Calculated results with some random noise added

Task: estimate the approximate r2SCAN result for Fe_int in the +2 charge state in CdTe (zinc-blende, unpaired electrons: 4) (remark: The search reached its limit of time before it had tried every likely hop, so a lower path is likelier than usual).
Answer: migration energy (in all three dimensions) 0.37 eV

Q: What does approximate HSE06 give for the +2 state of Ti atom at an interstitial site in bulk 2H-MoS2 (unpaired electrons: 2) (remark: r2SCAN's barrier changed by -0.16 eV from the smaller supercell to the larger, so it may not be converged in the cell's size)?
A: The migration barrier (within the (0 0 1) plane) is 1.06 eV.